Estimates from a network trained on simulations for materials that may not exist (not simulated directly)

According to ML-r²SCAN, 29.9In₂O₃·50.6SiO₂·19.5ZrO₂ glass (remark: a learned potential made the glass) has a static dielectric constant of 11.4.

At the ML-r²SCAN level, 53SrO·47CaO glass (remark: a learned potential made the glass) shows a static dielectric constant of 13.8.

According to ML-r²SCAN, Hf₀.₈₈Sc₀.₁₂O₁.₁₈₁N₀.₅₀₆ glass (remark: a learned potential made the glass) has a static dielectric constant of 22.9.

According to ML-r²SCAN, 29In₂O₃·45.2SnO₂·14.2GeO₂·11.6WO₃ glass (remark: a learned potential made the glass) has a static dielectric constant of 14.9.

At the ML-r²SCAN level, amorphous B46Si46Mg8 oxide (remark: a learned potential made the glass) shows a static dielectric constant of 3.98.

At the ML-r²SCAN level, 54.6ZnO·36.1SiO₂·4.9Al₂O₃·4.4Ga₂O₃ glass (remark: a learned potential made the glass) shows a static dielectric constant of 8.6.

At the ML-r²SCAN level, Ge₃₀Se₅₉S₁₁ glass (remark: a learned potential made the glass) shows a static dielectric constant of 7.45.

At the ML-r²SCAN level, 72SiO₂·28ZrO₂ glass (remark: a learned potential made the glass) shows a static dielectric constant of 6.49.

At the ML-r²SCAN level, amorphous Al58W23Si19 oxide (remark: a learned potential made the glass) shows a static dielectric constant of 7.28.

At the ML-r²SCAN level, 40TiO₂·19.3La₂O₃·14Na₂O·26.7SiO₂ glass (remark: a learned potential made the glass) shows a static dielectric constant of 16.0.

According to ML-r²SCAN, amorphous Al53Si47 oxynitride with 59% N (remark: a learned potential made the glass) has a static dielectric constant of 8.8.

At the ML-r²SCAN level, 98HfO₂·2La₂O₃ glass (remark: a learned potential made the glass) shows a static dielectric constant of 19.5.

At the ML-r²SCAN level, 75.6HfO₂·11.1Sc₂O₃·6.7ZrO₂·6.7SiO₂ glass (remark: a learned potential made the glass) shows a static dielectric constant of 18.6.

According to ML-r²SCAN, 74.9ZnO·16HfO₂·7In₂O₃·2.1SnO₂ glass (remark: a learned potential made the glass) has a static dielectric constant of 14.9.

According to ML-r²SCAN, amorphous Ge63Sb20Se17 (remark: a learned potential made the glass) has a static dielectric constant of 26.7.

At the ML-r²SCAN level, amorphous Ta65Te21Zr7Hf7 oxide (remark: a learned potential made the glass) shows a static dielectric constant of 19.3.